formula, symmetry, theory, result
EuNb₂S₆, #123, ML-r2SCAN meta-GGA, B 56 GPa
AlTl2Se2S2I, C2/m, ML-r2SCAN+rVV10 shifted to the HSE06 gap, long-wavelength birefringence 0.242